Properties predicted by machine learning.

At the ML-r²SCAN with hybrid band edges level, amorphous Ga0.7Ta0.3O1.8 on 4H-SiC (remark: a learned potential made the glass; this method failed a lab check) shows an electron barrier of 0.1 eV. According to ML-r²SCAN with hybrid band edges, La0.8Zr0.2O1.16N0.29 on top of GaN (remark: a learned potential made the glass; this method failed a lab check) has an electron barrier of 1.1 eV. At the ML-r²SCAN with hybrid band edges level, Sc0.9Sm0.1O1.5 on top of GaN (remark: a learned potential made the glass; this method failed a lab check; 4f levels left out) shows an electron barrier of 1.7 eV. According to ML-r²SCAN with hybrid band edges, Hf0.8Sm0.2O1.9 on top of GaN (remark: a learned potential made the glass; this method failed a lab check; 4f levels left out) has an electron barrier of 1.8 eV. According to ML-r²SCAN with hybrid band edges, AlInO3 on top of 1L-MoS2 (remark: a learned potential made the glass; this method failed a lab check) has an electron barrier of 0.2 eV. At the ML-r²SCAN with hybrid band edges level, Ba2Sc2O5 on top of Si3Ge (remark: a learned potential made the glass; this method failed a lab check) shows an electron barrier of 1.6 eV. At the ML-r²SCAN with hybrid band edges level, amorphous La0.5Sm0.5S1.09N0.27 on Si (remark: a learned potential made the glass; this method failed a lab check; 4f levels left out) shows an electron barrier of 1.0 eV. According to ML-r²SCAN with hybrid band edges, amorphous Al0.9Lu0.1O1.5 on InP (remark: a learned potential made the glass; this method failed a lab check) has an electron barrier of 2.8 eV. According to ML-r²SCAN with hybrid band edges, amorphous Ge0.5Ta0.5O1.93N0.21 on 4H-SiC (remark: a learned potential made the glass; this method failed a lab check) has an electron barrier of 0.5 eV. At the ML-r²SCAN with hybrid band edges level, Ta2O5 on top of 1L-WS2 (remark: a learned potential made the glass; this method failed a lab check) shows an electron barrier of 0.6 eV. At the ML-r²SCAN with hybrid band edges level, Ge0.9La0.1O1.95 on top of GaN (remark: a learned potential made the glass; this method failed a lab check) shows an electron barrier of 1.0 eV. According to ML-r²SCAN with hybrid band edges, Al0.8Hf0.2O0.97N0.42 on top of 1L-MoS2 (remark: a learned potential made the glass; this method failed a lab check) has an electron barrier of 2.0 eV. According to ML-r²SCAN with hybrid band edges, Dy0.8Hf0.2O1.6 on top of GaN (remark: a learned potential made the glass; this method failed a lab check; 4f levels left out) has an electron barrier of 1.4 eV. According to ML-r²SCAN with hybrid band edges, Tm0.7Be0.3O1.35 on top of 4H-SiC (remark: a learned potential made the glass; this method failed a lab check; 4f levels left out) has an electron barrier of 0.5 eV. At the ML-r²SCAN with hybrid band edges level, Sm0.9Ga0.1O1.5 on top of 4H-SiC (remark: a learned potential made the glass; this method failed a lab check; 4f levels left out) shows an electron barrier of -0.3 eV. At the ML-r²SCAN with hybrid band edges level, B0.9Al0.1O1.5 on top of InGaSb2 (remark: a learned potential made the glass; this method failed a lab check) shows an electron barrier of 4.9 eV. At the ML-r²SCAN with hybrid band edges level, amorphous Sc0.7Al0.3O1.5 on GaN (remark: a learned potential made the glass; this method failed a lab check) shows an electron barrier of 2.0 eV. According to ML-r²SCAN with hybrid band edges, Al0.5La0.5Te1.29N0.14 on top of GaN (remark: a learned potential made the glass; this method failed a lab check) has an electron barrier of 1.1 eV. According to ML-r²SCAN with hybrid band edges, amorphous Al0.9Hf0.1O1.55 on InGaAs2 (remark: a learned potential made the glass; this method failed a lab check) has an electron barrier of 3.1 eV. At the ML-r²SCAN with hybrid band edges level, Zr0.2Si0.8O2 on top of Ge (remark: a learned potential made the glass; this method failed a lab check) shows an electron barrier of 4.0 eV. At the ML-r²SCAN with hybrid band edges level, Y0.8Zn0.2O1.4 on top of SiGe3 (remark: a learned potential made the glass; this method failed a lab check) shows an electron barrier of 1.9 eV. According to ML-r²SCAN with hybrid band edges, Ge0.9Sc0.1O1.42N0.35 on top of AlGaAs2 (remark: a learned potential made the glass; this method failed a lab check) has an electron barrier of 0.0 eV. According to ML-r²SCAN with hybrid band edges, Ti0.7Y0.3O1.85 on top of In2AsP (remark: a learned potential made the glass; this method failed a lab check) has an electron barrier of 1.9 eV. According to ML-r²SCAN with hybrid band edges, amorphous Al2Be2O5 on 4H-SiC (remark: a learned potential made the glass; this method failed a lab check) has an electron barrier of 1.4 eV.